Rough figures, taken from calculations and perturbed at random.

The approximate PBE0 prediction for the (+1/-1) charge transition level above the VBM of N on O's site next to a vacancy of O in wurtzite ZnO (P63mc) is 2.4 eV.
Method: approximate r²SCAN; property: lowest energy found relative to the nearest-neighbour configuration for defects 3.94 Å apart in charge state +2; structure: F on O's site next to Sn on Ga's site in InGaZnO4 (P2/m, an ordered alloy); value: -0.57 eV.
The approximate HSE06 + SOC value of the segregation energy with respect to a bulk site for As for Si in the film (site 11, with 4 Ti and 3 Si as neighbours) at a contact of amorphous Ti0.50Si0.50 on Si, wide sample 5 is -0.45 eV.
Applied to F on O's site next to Si on Hf's site in HfSiO4 (I41/amd), approximate HSE gives the E_bind (energy released on pairing) for neutral defects as 3.21 eV.
Approximate HSE energy barrier for migration within the (0 0 1) plane for interstitial As (As_i) diffusion in bulk 2H-tungsten diselenide (P63/mmc, q = 0, unpaired electrons: 1): 0.95 eV.
Our approximate HSE estimate of the (+4/+2) charge transition level below the CBM for La_Hf–N_O in ferroelectric orthorhombic hafnium oxide (remark: La_Hf–N_O(+4) has rearranged away from the named sites; La_Hf–N_O(+4) may not be converged) is 4.62 eV.
[approximate HSE06 + SOC] The conduction-band edge of Cd0.0625Zn0.9375O above that of Mg0.125Zn0.875O for Mg0.125Zn0.875O/Cd0.0625Zn0.9375O on GaN(10−10) is -0.2 eV.
For the GB segregation energy E_seg per defect for a Cu Σ11(332) GB (configuration 2) with interstitial O at site 1, the approximate r2SCAN (Ansatz, relaxing) value is about -1.27 eV.
In the approximate HSE06 + SOC description of the junction between MgS and Hg0.0625Zn0.1875Cd0.75S, (001) orientation, at the in-plane lattice constant of GaAs, the conduction-band edge of Hg0.0625Zn0.1875Cd0.75S above that of MgS is about -1.44 eV.
The table lists the approximate r²SCAN metastable (+1/0) charge transition level above the VBM for the point defect H_i in zinc telluride (ZnTe) as about 1.2 eV.
Approximate HSE puts the E_bind (energy released on pairing) for neutral defects for Al_Ga–Be_Ga in gallium nitride (GaN) at about 0.0 eV.
